Within ML-r2SCAN, the BaVO3I(112) surface (Pnma) (from the bulk band edges) is found to have an ionization potential of 6.42 eV. the BeZnP4(001) surface (P4_3) (from the bulk band edges) was studied in ML-HSE06, where its ionization potential equals 5.40 eV. Within ML-r2SCAN, the (100) surface of Sn2SiF8 (C2/m) (from the bulk band edges) is found to have an ionization potential of 6.79 eV. The (011) surface of Li2MnO2 (Immm) (from the bulk band edges) was studied in ML-r2SCAN, where its ionization potential equals 3.09 eV. Within ML-HSE06, the KNa2Sb(210) surface (Fm-3m) (from the bulk band edges) is found to have an ionization potential of 2.92 eV. the silver metaphosphate(210) surface (Pnma) (from the bulk band edges) was studied in ML-r2SCAN, where its ionization potential equals 6.96 eV. the In2PdF8(01-1) surface (P-1) (from the bulk band edges) was studied in ML-HSE06, where its ionization potential equals 9.12 eV. the Sr2Zn(BO3)2(10-1) surface (P1) (from the bulk band edges) was studied in ML-r²SCAN+U, where its ionization potential equals 5.60 eV. Within ML-r2SCAN, the (11-1) surface of Gd2Zr4O11 (C2/c) (from the bulk band edges) is found to have an ionization potential of 6.85 eV. The (100) surface of TiO2 (Pbca) (from the bulk band edges) was studied in ML-r2SCAN, where its ionization potential equals 7.84 eV. Within ML-HSE06, the CaYAgSe3(011) surface (Cmcm) (from the bulk band edges) is found to have an ionization potential of 5.96 eV. Within ML-r2SCAN, the Al3ScN4(01-111) surface (R-3m) (from the bulk band edges) is found to have an ionization potential of 4.38 eV. Within ML-HSE06, the scandium vanadate(010) surface (Cmcm) (from the bulk band edges) is found to have an ionization potential of 9.80 eV. Within ML-HSE06, the C11H9N5O8(010) surface (Cc) (from the bulk band edges) is found to have an ionization potential of 7.02 eV. Within ML-r²SCAN+U, the Mn2(HPO3)F2(210) surface (Pnma) (from the bulk band edges) is found to have an ionization potential of 6.41 eV. The (111) surface of TlPu2F7 (Cmmm) (from the bulk band edges) was studied in ML-r2SCAN, where its ionization potential equals 4.41 eV.